compound, method, remark, static dielectric constant
amorphous La42Si27Bi19Pb12 oxide, ML-r²SCAN, a learned potential made the glass, 18.5
amorphous Ga15Se49Te36, ML-r²SCAN, a learned potential made the glass, 22.3
amorphous Al55Sn38Ge7 oxide, ML-r²SCAN, a learned potential made the glass, 11.3
amorphous As33Zr23Se44, ML-r²SCAN, a learned potential made the glass, 17.7
Al0.89Hf0.11O1.55 glass, ML-r²SCAN, a learned potential made the glass, 9.7
amorphous Sn38Zn23Si23Ge16 oxide, ML-r²SCAN, a learned potential made the glass, 10.4
Ti0.86Y0.14O1.93 glass, ML-r²SCAN, a learned potential made the glass, 30.2
amorphous In46Ge21Sn20Si13 oxide, ML-r²SCAN, a learned potential made the glass, 12.4